Machine-learning estimates, not calculations

ML-r2SCAN+rVV10 predicts that the MoP(0001) [P-6m2]/MgBr2(0001) [P-3m1] interface (remark: this method failed a lab check: work of separation) has a work of separation of 0.51 J/m².